Neural-network predictions for materials that may not exist (not first-principles results):

When Ga4Sn (Cmcm) is calculated with ML-r2SCAN meta-GGA, the intraband plasma frequency is 8.21 eV.
We ran ML-r2SCAN meta-GGA on As2ScTi (C222_1) and found that its intraband plasma frequency is 2.87 eV.